Estimated by a model fitted to DFT

Compound; Theory; Remark; Result
Ca(111) on Pd-ended PdCoO2(0001) (delafossite structure); ML-estimated r²SCAN+rVV10; this method has passed no lab check, and failed one on pairs that react; separation work 3.45 J/m²
Fd-3m ZrW2(110) on P-3m1 Mg3Nb6O11(11-20); ML-estimated r²SCAN+rVV10; this method failed a lab check: work of separation; ideal work of separation (W_sep) 3.06 J/m²
P-421c Pd4Se(100) on C2/m Ni3Sn4(001); ML-estimated r²SCAN+rVV10; -; ideal work of separation (W_sep) 3.23 J/m²
Pb (001)/rock salt-type NaF (001) interface; ML-estimated r²SCAN+rVV10; this method failed a lab check: a work of adhesion's change between two substrates; separation work 0.23 J/m²
hexagonal Cr₂AlC (0001) grown on tetragonal Sn (101); ML-estimated r²SCAN+rVV10; -; ideal work of separation (W_sep) 3.25 J/m²
cubic LuIr₂ (111) grown on orthorhombic SnS (100); ML-estimated r²SCAN+rVV10; this method failed a lab check: work of separation; ideal work of separation (W_sep) 1.83 J/m²
hexagonal TaB₂ (101̄1) grown on tetragonal Ta₂Si (211); ML-estimated r²SCAN+rVV10; -; ideal work of separation (W_sep) 3.86 J/m²
cubic Co₂MnSn (111) grown on hexagonal Ru (101̄0); ML-estimated r²SCAN+rVV10; -; ideal work of separation (W_sep) 4.85 J/m²
P-3m1 MgBr2(0001) on I41/a CaWO4(101); ML-estimated r²SCAN+rVV10; -; ideal work of separation (W_sep) 0.25 J/m²
cubic FeCo (110) grown on tetragonal TiAl (110); ML-estimated r²SCAN+rVV10; -; ideal work of separation (W_sep) 4.16 J/m²
tetragonal Hf₃Ge₂ (100) grown on cubic K₃AuO (100); ML-estimated r²SCAN+rVV10; this method failed a lab check: work of separation; ideal work of separation (W_sep) 1.11 J/m²
W (100) (Im3̄m) grown on hexagonal Mo₂GaC (101̄0); ML-estimated r²SCAN+rVV10; -; ideal work of separation (W_sep) 4.23 J/m²